Estimated by a model fitted to DFT

According to surrogate r2SCAN, Si on N moving with a neighbouring V_N in rock-salt TiN has a kinetic barrier to long-range diffusion of 3.79 eV. At the ML-estimated r2SCAN level, diffusing Al interstitials in charge state +3 in zinc-blende ZnTe shows a migration energy of 1.09 eV. At the ML-predicted r2SCAN level, the +2 state of Ta interstitial in Ge (space group Fd-3m) (diamond-cubic) shows an energy barrier for diffusion (excluding formation) of 1.76 eV. According to ML-predicted r2SCAN, the -4 state of substitutional Cd on the B sublattice diffusing with a B vacancy in BAs (zinc-blende) has an activation energy for migration of 3.81 eV. At the ML-predicted r2SCAN level, interstitially diffusing Mo with charge +1 in Si2N2O (space group Cmc21) (orthorhombic) shows a kinetic barrier to long-range diffusion of 0.75 eV. According to surrogate r2SCAN, vacancy-assisted Se on O sites (with V_O) [0] in rutile GeO2 has an activation energy for migration of 3.81 eV. According to ML-predicted r2SCAN, migration of interstitial Ba in In2O3 (space group Ia-3) (bixbyite, charge +2) has a hopping barrier for long-range diffusion of 2.02 eV. According to estimated HSE06, Br atom at an interstitial site in the +3 charge state in AlN (wurtzite) has an activation energy for migration of 2.1 eV. At the ML-HSE06 level, Cl hopping via vacancies in MgO (space group Fm-3m) (rock-salt, on O's site, paired with a vacancy of O, charge +1) shows a migration barrier of 4.83 eV. At the ML-HSE06 level, the interstitial W atom carrying total charge +1 in SiC (4H) shows a migration barrier of 2.64 eV. At the ML-predicted r2SCAN level, interstitial vanadium diffusion in scandium oxide (space group #206) (bixbyite, 2+ charge state) shows a migration barrier of 2.21 eV. At the ML-HSE06 level, diffusing Zr interstitials in charge state +4 in α-quartz SiO2 shows a long-range migration barrier of 0.94 eV. At the ML-estimated r2SCAN level, I_N + V_N complex [+1] in GaN (wurtzite) shows a migration barrier of 4.53 eV. At the estimated r2SCAN level, the Al_Si–V_Si complex in CoSi2 (fluorite-type) shows a diffusion barrier of 2.21 eV. According to ML-estimated r2SCAN, vacancy-assisted F on Rh sites (with V_Rh) in fcc Rh has an energy barrier for diffusion (excluding formation) of 1.05 eV. At the surrogate r2SCAN level, interstitial Re diffusion in ZrSiO4 (space group I41/amd) (zircon-type, charge +1) shows a migration enthalpy of 1.39 eV. According to ML-r2SCAN, Si in interstitial configuration in the -2 charge state in Al2O3 (θ-phase) has a hopping barrier for long-range diffusion of 0.98 eV. At the ML-predicted HSE06 level, migration of interstitial C in BeO (space group P63mc) (wurtzite, charge 0) shows a migration energy of 1.62 eV. According to estimated HSE06, Ta(i)(+3) in HfSiO4 (space group I41/amd) (zircon-type) has a migration barrier of 0.65 eV. According to estimated r2SCAN, Li interstitial [+1] in WS2 (space group P63/mmc) (bulk 2H) has a kinetic barrier to long-range diffusion of 0.62 eV. According to surrogate r2SCAN, B_int in the +3 charge state in WSe2 (space group P63/mmc) (bulk 2H) has a migration barrier of 1.16 eV. According to ML-predicted r2SCAN, Mn_int in the +3 charge state in CdTe (space group F-43m) (zinc-blende) has a migration barrier of 0.73 eV. At the ML-r2SCAN level, Bi(i) with charge +1 in YF3 (space group Pnma) (orthorhombic) shows a migration barrier of 1.04 eV. According to ML-predicted r2SCAN, interstitial Co atoms with charge +2 in zinc-blende GaAs has a migration enthalpy of 0.5 eV. According to estimated r2SCAN, the +1 state of mobile interstitial Fe in rutile TiO2 has a migration enthalpy of 0.65 eV. According to ML-r2SCAN, S(i) [+2] in CaF2 (fluorite-type) has a kinetic barrier to long-range diffusion of 1.35 eV. According to ML-estimated HSE06, interstitial W diffusion in Si (space group Fd-3m) (diamond-cubic, charge 0) has a migration enthalpy of 2.03 eV. According to ML-r2SCAN, the Mo interstitial in charge state +2 in AlAs (zinc-blende) has a migration barrier of 1.38 eV. According to surrogate r2SCAN, Zr-site Re with an adjacent Zr vacancy with charge -3 in ZrO2 (tetragonal) has a migration energy of 3.6 eV. According to estimated r2SCAN, Ti_i with charge +4 in InGaAs2 (ordered zinc-blende) has a diffusion barrier of 1.5 eV. At the ML-estimated HSE06 level, the Al interstitial in the +3 charge state in cuprite Cu2O shows a rate-limiting migration barrier of 0.77 eV. At the ML-r2SCAN level, the +1 state of Pt interstitial in ZnSe (zinc-blende) shows a migration energy of 0.38 eV.